Machine-learning estimates, not calculations

LiAlSi(110) [F-43m] with a TbHg(110) [Pm-3m] overlayer; ML-r2SCAN+rVV10 (remark: this method failed a lab check: work of separation); interfacial work of separation 1.69 J/m2
YNi2(100) [Fd-3m] with a W5Si3(100) [I4/mcm] overlayer; ML-r2SCAN+rVV10; interfacial work of separation 3.3 J/m2
BAs(111)B [F-43m] with a LaSn3(100) [Pm-3m] overlayer; ML-r2SCAN+rVV10 (remark: this method failed a lab check: work of separation); interfacial work of separation 1.87 J/m2
4H SiC(10-10) with a Cu2HgSiS4(110) [Pmn21] overlayer; ML-r2SCAN+rVV10; interfacial work of separation 1.83 J/m2
GeO2(01-11) [P3121] with a Nb3Si(100) [P42/n] overlayer; ML-r2SCAN+rVV10 (remark: this method failed a lab check: work of separation); interfacial work of separation 3.04 J/m2
Pmn21 AgCd2GaS4(100) on I41/amd ThSiO4(100); ML-r2SCAN+rVV10; interfacial work of separation 0.76 J/m2
YPt3(100) [Pm-3m] with a Nb3Te(100) [Pm-3n] overlayer; ML-r2SCAN+rVV10; interfacial work of separation 4.85 J/m2
AlP(111)A [F-43m] with a Gd2BiO2(101) [I4/mmm] overlayer; ML-r2SCAN+rVV10 (remark: this method failed a lab check: work of separation); interfacial work of separation 1.29 J/m2
Pnma Ru2Si(001) on R-3c LaAlO3(01-12); ML-r2SCAN+rVV10 (remark: this method failed a lab check: work of separation); interfacial work of separation 1.45 J/m2
film of Ca(111) on antifluorite-structured Na2O(111); ML-r2SCAN+rVV10 (remark: this method failed a lab check: a work of adhesion's change between two substrates); interfacial work of separation 0.43 J/m2
Sc3InN(100) [Pm-3m] with a Ta3Al2C(100) [P4132] overlayer; ML-r2SCAN+rVV10; interfacial work of separation 3.64 J/m2
KNbO3(010) [Amm2] with a ScAl3(100) [Pm-3m] overlayer; ML-r2SCAN+rVV10 (remark: this method failed a lab check: work of separation); interfacial work of separation 1.36 J/m2